At the ML-r2SCAN meta-GGA level, AgGaBeBa₃ (Cm, no. 8) shows a vibrational free energy at 100 K of 11.5 meV per atom.